These calculated values have been blurred a little, so none is exact

Compound  Space group  Case  Theory  Remark  Result
β-Ga2O3  -  complex of a vacant O site and a H_i interstitial  approximate HSE06  the atom fills the vacancy  binding energy, neutral complex from neutral partners 0.72 eV
wurtzite AlN  P63mc  Be on Al's site next to Si on Al's site  approximate HSE06  -  binding energy of the pair in charge state +1 0.15 eV
silicon  -  first-neighbour pair formed by the Ga_Si substitutional defect and Si at an interstitial site  approximate HSE06  Ga_Si–Si_i(+1) has rearranged away from the named sites  energy released by the reaction Ga_Si(-1) + Si_i(+2) → Ga_Si–Si_i(+1) 1.66 eV
β-Si3N4  P63/m  vacancy left by a missing N atom adjacent to substitutional C on the N site  approximate HSE06  -  association energy for C_N(-1) + v_N(0) → C_N–v_N(-1) 0.91 eV
zinc-blende BN  -  Si-on-B substitution adjacent to Mg at a site normally held by B  approximate HSE06  -  binding energy when E_F lies at the conduction band's bottom 0.8 eV
HfZrO4  Pc  Mg_Hf-W_Hf pair, an ordered alloy  approximate HSE06  -  binding energy (positive if they attract) (Mg_Hf(-2) + W_Hf(+2) → Mg_Hf–W_Hf(0)) 0.84 eV
monoclinic ZrO2  -  nearest-neighbor pair of an extra, interstitial O atom and substitutional Ge on the Zr sublattice  approximate HSE06  -  complex binding energy, Ge_Zr(0) + O_i(+1) → Ge_Zr–O_i(+1) 0.57 eV
monoclinic HfO2  -  In on Hf's site next to Si on Hf's site  approximate HSE06  some electrons of In_Hf–Si_Hf(-3) may be the host's own; some electrons of Si_Hf(-2) may be the host's own  binding energy of the pair in charge state -3 -0.33 eV
diamond-cubic Ge  -  O_i interstitial beside a N_Ge substitution  approximate HSE06  -  binding energy with pair and constituents neutral 0.86 eV
wurtzite ZnO  -  1NN complex of a vacant Zn site with Cu occupying one Zn site  approximate HSE06  -  fixed-charge binding energy (q = -1) 0.56 eV
bixbyite In2O3  Ia-3  Sn_In-V_In complex  approximate HSE06  -  E_B (neutral) 0.98 eV
3C-SiC  -  substitutional B on the C site and B occupying one C site side by side  approximate HSE06  -  binding energy (positive if they attract) (B_C(0) + B_C(+1) → B_C–B_C(+1)) 1 eV
fluorite CaF2  -  Na_Ca-H_i complex  approximate HSE06  -  binding energy in the neutral charge state 6.11 eV
cubic diamond (C)  -  complex of B on the C site and substitutional Si on the C sublattice  approximate HSE06  -  binding energy with the Fermi level at the valence band's top 0.7 eV
CuAu-I ordered InGaAs2  -  Te_As-Te_As complex, an ordered alloy  approximate HSE06  -  charge-conserving binding energy for Te_As(+1) + Te_As(+1) → Te_As–Te_As(+2) 0.17 eV
quartz-type GeO2  -  complex of the Ge vacancy and F at a site normally held by O at nearest-neighbour separation  approximate HSE06  F_O–v_Ge(-3) may not be converged; F_O–v_Ge can rearrange into a lower defect; v_Ge can rearrange into a lower defect  energy gain upon F_O(-1) + v_Ge(-2) → F_O–v_Ge(-3) 3.54 eV
wurtzite GaN  P63mc  P occupying one N site immediately neighbouring the Fe_Ga substitutional defect  approximate HSE06  -  binding energy (positive if they attract) (Fe_Ga(0) + P_N(0) → Fe_Ga–P_N(0)) 0.46 eV
alpha-Al2O3  -  1NN complex of the Hf_Al substitutional defect with a single Si atom replacing Al  approximate HSE06  -  binding energy (positive if they attract) (between neutral defects) 3.25 eV
zinc-blende InP  -  C at a site normally held by P adjacent to a vacant In site  approximate HSE06  C_P–v_In can rearrange into a lower defect; v_In can rearrange into a lower defect  stabilization energy of the pair in C_P(-1) + v_In(-2) → C_P–v_In(-3) 0 eV
2H-MoS2  P63/mmc  interstitial H atom and the Ti_Mo substitutional defect side by side  approximate HSE06  -  reaction energy gain for Ti_Mo(-2) + H_i(+1) → Ti_Mo–H_i(-1) 0.92 eV
bixbyite Sc2O3  -  complex of F replacing an O atom and a H interstitial  approximate HSE06  -  binding energy associated with F_O(+1) + H_i(+1) → F_O–H_i(+2) -0.69 eV
hexagonal La2O3  -  N at an O site next to Si on the La site  approximate HSE06  -  binding energy of the neutral pair 3.53 eV
α-quartz SiO2  -  complex of S occupying one O site and a vacancy left by a missing O atom at nearest-neighbour separation  approximate HSE06  S_O–v_O(+2) has rearranged away from the named sites; S_O–v_O(+2) may not be converged  complex binding energy for total charge +2 0.87 eV